Predictions of a model fitted to DFT for real and hypothetical materials

[ML-r2SCAN] ZnCu8SnTe11Se2 (space group No. 187) (remark: without LO-TO splitting): highest optical phonon frequency at Γ = 213 cm⁻¹
[ML-r2SCAN] CaBi2TiO6 (space group R3) (remark: without LO-TO splitting): highest optical phonon frequency at Γ = 676 cm⁻¹
[ML-r2SCAN+rVV10] NaBa2Sr2SiS4 (space group P-4) (remark: without LO-TO splitting): highest optical phonon frequency at Γ = 372 cm⁻¹
[ML-r2SCAN] RbBiTe2 (space group C2/c) (remark: without LO-TO splitting): highest optical phonon frequency at Γ = 131 cm⁻¹
[ML-r2SCAN] Na3Nb2VAs6O24 (space group P1) (remark: without LO-TO splitting): highest optical phonon frequency at Γ = 1025 cm⁻¹
[ML-r2SCAN] MgZn2WN4 (space group No. 31) (remark: without LO-TO splitting): highest optical phonon frequency at Γ = 892 cm⁻¹
[ML-r2SCAN] Y3ScO6 (space group Cmc21) (remark: without LO-TO splitting): highest optical phonon frequency at Γ = 658 cm⁻¹
[ML-HSEsol] Zn2SiSe4 (space group No. 121) (remark: without LO-TO splitting): highest optical phonon frequency at Γ = 433 cm⁻¹
[ML-r2SCAN+U] BaMnSnF6 (space group No. 143) (remark: without LO-TO splitting): highest optical phonon frequency at Γ = 423 cm⁻¹
[ML-r2SCAN] Sr2Sc4In5SbO18 (space group No. 14) (remark: without LO-TO splitting): highest optical phonon frequency at Γ = 718 cm⁻¹
[ML-r2SCAN] Na2NiScO4 (space group No. 2) (remark: without LO-TO splitting): highest optical phonon frequency at Γ = 586 cm⁻¹
[ML-r2SCAN] Nd3SO6(BO3) (space group No. 173) (remark: without LO-TO splitting): highest optical phonon frequency at Γ = 1462 cm⁻¹
[ML-PBEsol+U] Ca4RuO6 (space group R-3c) (remark: without LO-TO splitting): highest optical phonon frequency at Γ = 625 cm⁻¹
[ML-r2SCAN] SrMo2O7 (space group P21/c) (remark: without LO-TO splitting): highest optical phonon frequency at Γ = 979 cm⁻¹
[ML-r2SCAN] Nb2CuC MAX phase (remark: without LO-TO splitting): highest optical phonon frequency at Γ = 663 cm⁻¹
[ML-HSEsol] Li27Sc2Cr3Ga8N25 (space group No. 1) (remark: without LO-TO splitting): highest optical phonon frequency at Γ = 889 cm⁻¹